Output of a DFT surrogate for known or invented materials.

[ML-r2SCAN+rVV10] iron dioxide (011) [P21/c]: ionization energy = 7.1 eV
[ML-r2SCAN+rVV10] SnCu2SiS4 (101) [I-42m]: ionization energy = 5.1 eV
[ML-r2SCAN+rVV10] Sc2CI2 [P-3m1], (10-10) surface: ionization energy = 4.9 eV
[ML-r2SCAN meta-GGA] GeSi4C5 (10-10) [P63mc]: ionization energy = 5.3 eV
[ML-r2SCAN meta-GGA] Nb6SrO16 (601) [Cm]: ionization energy = 6.5 eV
[ML-r2SCAN+rVV10] LiBiGeTe4 [P4/nnc], (100) surface: ionization energy = 5.2 eV
[ML-r2SCAN meta-GGA] VPbRbO4 (100) [P21/m]: ionization energy = 5.2 eV
[ML-r2SCAN meta-GGA] Ti7Hf5N16 (100) [Amm2]: ionization energy = 5.3 eV
[ML-r2SCAN+rVV10] AlInP2 (110) [Pmc21]: ionization energy = 5.7 eV
[ML-r2SCAN meta-GGA] GdSr2O3Cl (001) [P4/nmm]: ionization energy = 6.2 eV
[ML-r2SCAN meta-GGA] InPbKO4 (130) [Imma]: ionization energy = 5.2 eV
[ML-r2SCAN meta-GGA] Sn7Ra8GeN16 (31-1) [P21/c]: ionization energy = 2.9 eV
[ML-r2SCAN meta-GGA] Bi3PSe3 (100) [P21/m]: ionization energy = 5.1 eV
[ML-r2SCAN+rVV10] Sn2InSb2F [P212121], (102) surface: ionization energy = 4.7 eV
[ML-r2SCAN+U] CoV7Tl7F31 (11-1) [C2/c]: ionization energy = 5.2 eV
[ML-r2SCAN+rVV10] Al2HgTe4 (010) [Pc]: ionization energy = 5.5 eV